# Neural-network predictions for real and hypothetical materials (not first-principles results)

compound & space group & method & cohesive energy [eV/atom] \\
\hline
MnNbAl3InPd3 & P-6m2, no. 187 & ML-r²SCAN & 4.4 \\
SrTi2 & C2/m & ML-r²SCAN & 3.5 \\
WV3Sc4 & C2, no. 5 & ML-r²SCAN & 4.7 \\
CoSc4AlNb6O24 & P-1, no. 2 & ML-r²SCAN & 6.8 \\
Zr2FeNiAs2 & R3m, no. 160 & ML-r²SCAN & 5.2 \\
SrZrTi5Hg3O16 & C2/m, no. 12 & ML-r²SCAN & 5.7 \\
CuMgAg4Al2 & R-3m, no. 166 & ML-r²SCAN & 3.1 \\
ScMn3Rh4 & Im-3m, no. 229 & ML-r²SCAN & 5.1 \\